At the ML-r2SCAN with hybrid band edges level, the 4H-SiC–a-Zn₂In₂O₅ interface (remark: a learned potential made the glass; this method failed a lab check) shows a ΔEc (insulator relative to the semiconductor) of -1.85 eV. According to ML-r2SCAN+rVV10 with HSE06 band edges, tetragonal GeO₂(100) contacted by tetragonal VB(001) (remark: this method failed a lab check) has an n-type SBH of 0.11 eV.